{"formula": "ZrO2", "sg": "P21/c", "case": "N on O's site", "xc": "ML-hybrid DFT (HSE06)", "remark": "further charges may be stable", "(0/-) charge transition level above the VBM [eV]": 2.02}
{"formula": "magnesium metasilicate", "sg": "R-3, No. 148", "xc": "ML-hybrid DFT (HSE06)", "formation enthalpy [eV/atom]": -2.85}
{"formula": "amorphous Si0.47Zr0.3Al0.23OxNy (N/(N+O) = 0.07)", "xc": "ML-DFT (r2SCAN)", "remark": "a learned potential made the glass", "static dielectric constant ε_0": 9.2}
{"formula": "interface of Sr0.5Ba0.5ZrO3 with Sr0.5Ba0.5TiO3, strained to SrTiO3 (001)", "xc": "an ML model of a dielectric-dependent hybrid + SOC", "remark": "this method failed a lab check", "VBO (Ba0.5Sr0.5ZrO3 relative to Ba0.5Sr0.5TiO3) [eV]": -0.70}
{"formula": "Sc2Hf3Pt3Cu2Zn5 (310) surface", "sg": "C2, No. 5", "xc": "ML-DFT (r2SCAN)", "surface formation energy [J/m^2]": 1.70}
{"formula": "Fe4Ag2Rh", "sg": "Fm-3m, No. 225", "xc": "ML-PBEsol + SOC", "electron-phonon resistivity at 300 K [micro-ohm cm]": 7.7}
{"formula": "monolayer PtSe2 on ZrSiS", "xc": "ML-r²SCAN+rVV10 with HSE06 band edges", "remark": "this method failed a lab check", "E_c − E_F at the interface [eV]": 0.83}
{"formula": "Sr3Sc2F12", "sg": "P4/mbm", "xc": "ML-DFT (r2SCAN)", "B_0 [GPa]": 76}
{"formula": "Rb2BeH4", "sg": "C2", "case": "Au on Be's site", "xc": "ML-r²SCAN with HSE06 band edges", "remark": "further charges may be stable", "(+/0) charge transition level above the VBM [eV]": 2.77}
{"formula": "WSe2 monolayer supported on Pt (111)", "xc": "ML-r²SCAN+rVV10 with HSE06 band edges", "remark": "this method failed a lab check", "E_c − E_F at the interface [eV]": 1.17}
{"formula": "NiPdPt2", "sg": "R-3m, No. 166", "xc": "ML-DFT (r2SCAN)", "estimated E_gap [eV]": 0.00}
{"formula": "NbRu2Pt", "sg": "P4/mmm", "case": "(212) surface", "xc": "ML-r²SCAN+rVV10", "vacuum work function [eV]": 4.59}